Approximate values: calculated results with some random noise added.

With approximate HSE06, the complex binding energy (positive means attraction) for n-type limit, EF = Ec for the Sc-H pair (Sc_Al–Hᵢ) in wurtzite AlN is 0.81 eV.
Approximate r2SCAN predicts the donor level (+1/0) above Ev for the C-vacancy pair (CO–VO) in alpha-quartz SiO₂ (P3₂21) (remark: C_O–v_O(+1) has rearranged away from the named sites; C_O–v_O(0) has rearranged away from the named sites) to be about 2.84 eV.
The approximate r2SCAN with HSE06 band edges data give the p-type barrier height for the YNi₅–GaN(0001) interface (remark: this method failed its lab check) as about 0.8 eV.
Result for interfacial As-site Te in the In₀.₅Al₀.₅As/In₀.₅Ga₀.₅As(001) heterostructure (1.44×10¹⁴ per cm²), approximate r2SCAN level, impurity segregation energy (interface minus bulk In₀.₅Al₀.₅As): about -0.3 eV.
For a system consisting of Nᵢ migration in monoclinic ZrO₂ (q = +3), the approximate r2SCAN (1 0 0) in-plane migration barrier is 1.77 eV.
Entry for the B-B pair (BBe–BBe) in wurtzite BeO (P6₃mc) (remark: B_Be–B_Be(-6) has rearranged away from the named sites; some electrons of B_Be–B_Be(-6) may be the host's own; B_Be–B_Be(-6) may not be converged; B_Be(-4) can rearrange into a lower defect; B_Be(-4) may not be converged): approximate HSE06 complex binding energy (positive means attraction) for n-type limit, EF = Ec = 0.08 eV.
